Approximate values from a learned model for possibly hypothetical materials (not first-principles results)

1L TiS3 in contact with Cd(10-10)
functional: ML-r2SCAN+rVV10 with HSE06 band edges
remark: this method failed a lab check
electron injection barrier: 0.2 eV

BaMgTe2 (space group Pnma, #62), La substituting for Ba
functional: ML-DD-RSH-CAM
remark: further charges may be stable
E(+/0) - E_VBM: 2.1 eV

1L SnSe in contact with ZrTe2
functional: ML-r2SCAN+rVV10 with HSE06 band edges
remark: this method failed a lab check
electron injection barrier: 1.5 eV

FeGeRu(001) (space group Pnma, #62)
functional: ML-r2SCAN
surface formation energy: 1.7 J/m^2

Cu2HgSnS4 (space group I-42m), F on S's site
functional: ML-HSE06
remark: further charges may be stable
E(+/0) - E_VBM: 0.7 eV

glassy AsSbTeSe (atomic ratio As:Sb:Te:Se = 18:5:60:17)
functional: ML-r2SCAN+D3
remark: a learned potential made the glass
estimated band gap excluding tail states: 1.0 eV

Rh3O (space group P-31c), (0001) surface
functional: ML-r2SCAN+rVV10
vacuum work function: 5.9 eV

C27SmV26 (space group P-3m1, #164)
functional: ML-r2SCAN, quasi-harmonic to first order
mean linear thermal expansion coefficient at 300 K from r2SCAN: 7 ×10⁻⁶ K⁻¹

Ag(111)/RhSi(001) (FeSi type) interface
functional: ML-r2SCAN+rVV10
remark: this method failed a lab check
interfacial cleavage energy: 2.1 J/m^2

crystalline NbAlN2 on amorphous HfSiO4 with 4.5 O/nm² between them
functional: ML-r2SCAN
remark: a learned potential made the glass
work per unit area to separate the interface without relaxation: 3.6 J/m^2

CuAl(001) (C2/m)/YScO3(001) (Pnma) contact
functional: ML-r2SCAN+rVV10 with HSE06 band edges
remark: this method failed a lab check
electron injection barrier: 2.6 eV

S2SbTh3 (space group P-3m1, #164), S hopping between interstitial positions, path: the easiest
functional: ML-r2SCAN on a learned potential's paths
migration barrier: 1.1 eV

BaGeO5Sn(001) (space group C2/c, #15)
functional: ML-r2SCAN
ionization energy: 5.7 eV

LaS9Sc3Se3Si3 (space group R3c, #161)
functional: ML-HSE06
estimated bandgap: 2.9 eV

Na5Ir4O12 (space group P-1)
functional: ML-r2SCAN
bulk elastic modulus: 86 GPa

BeCl24Li22(201) (space group P-42m, #111)
functional: ML-r2SCAN
surface formation energy: 0.3 J/m^2